{"compound": "P4/mbm Nb3B2(110) on P63mc InN(0001)A", "method": "ML-r²SCAN+rVV10", "remark": "this method failed a lab check", "interface separation energy [J m-2]": 4.11}